Estimates for ideal, clean interfaces

With surrogate r²SCAN+rVV10, we obtain for R-3m B13C2(01-12) on C2/m Ni3Sn4(100) a work of separation of 3.6 J/m².
With surrogate r²SCAN+rVV10, we obtain for GaAs (111)A/Si (111) a work of separation of 1.9 J/m².
With surrogate r²SCAN+rVV10, we obtain for ScS (100)/FeNi$_3$ (111) a work of separation of 2.3 J/m².
Calculations on cubic TaN (100)/LiZnN (100) with surrogate r²SCAN+rVV10 (remark: this method failed a lab check: work of separation) yield a work of separation of 2.1 J/m².